Estimates for ideal, clean interfaces

Compound  Theory  Remark  Work of separation [J/m^2]
Pnma Co2Si(001) covered by P4_2/n Nb3Si(100)  surrogate r²SCAN+rVV10  -  4.2
Fm-3m SrF2(111) covered by I4/mcm Zr2Si(211)  surrogate r²SCAN+rVV10  this method failed a lab check: work of separation  0.8
P-31m Ta2N(10-10) covered by Cmcm Pd3S(001)  surrogate r²SCAN+rVV10  -  3.55
P4/mmm MnPd(001) covered by Pnma ZrPtGe(001)  surrogate r²SCAN+rVV10  -  3.83
R-3m NaHoS2(10-11) covered by P4/mmm CoPt(101)  surrogate r²SCAN+rVV10  this method failed a lab check: work of separation  1.35
C2/m Pt3Si(110) on P-6m2 MoP(0001)  surrogate r²SCAN+rVV10  -  5.08
P6/mmm BaAg5(10-10) on Pnma Ni2Ge(100)  surrogate r²SCAN+rVV10  -  1.86
Fm-3m RbBr(100) covered by Fd-3m Y2Ti2O7(100)  surrogate r²SCAN+rVV10  -  0.64
P6_3/mmc Ti3Al(20-21) covered by I4/mmm ZrH2(101)  surrogate r²SCAN+rVV10  -  2.91
Pm-3m SrTiO3(100) covered by Cmcm AgCuS(010)  surrogate r²SCAN+rVV10  -  0.4
Pm-3m LaPd3(111) covered by Pm-3m HoTl(111)  surrogate r²SCAN+rVV10  -  2.35
Fdd2 Y3Ge5(010) covered by Fm-3m Th(110)  surrogate r²SCAN+rVV10  -  2.23
C2/c CaAl4O7(100) covered by P4_2/mnm CrO2(101)  surrogate r²SCAN+rVV10  this method failed a lab check: work of separation  1.67
P21/c MoO2(100) on I4/mmm NbGa3(101)  surrogate r²SCAN+rVV10  -  1.95
Cmcm NiB(110) covered by P6_3/mcm Mn5Ge3(10-10)  surrogate r²SCAN+rVV10  -  2.89
P2_1/m Ir4Si5(001) covered by Pnma Co2Si(101)  surrogate r²SCAN+rVV10  -  4.55
Ti(0001)/V2O5(001) (shcherbinaite structure) interface  surrogate r²SCAN+rVV10  this method failed a lab check: a work of adhesion's change between two substrates  4.78
Pm-3m LiTl(110) covered by I4/mmm Y2BiO2(101)  surrogate r²SCAN+rVV10  -  1.04
Pd(001)/Mo-terminated Mo2B(001) (CuAl2 structure) interface  surrogate r²SCAN+rVV10  this method has passed no lab check, and failed one on pairs that react  5.33
Pnma NiGe(101) on I-42d CuInS2(101)  surrogate r²SCAN+rVV10  this method failed a lab check: work of separation  1.37
P-6m2 MoC(11-20) covered by Im-3m Cr(110)  surrogate r²SCAN+rVV10  -  4.47
Pbam Ru5Si3(010) covered by P-3m1 ZrTe2(0001)  surrogate r²SCAN+rVV10  -  1.07
P-3m1 SrMg2Sb2(0001) covered by P6_3/mmc BaAgSb(0001)  surrogate r²SCAN+rVV10  -  0.84
P-3m1 SrZn2P2(0001) on I4/mmm Ba2HfS4(110)  surrogate r²SCAN+rVV10  -  0.47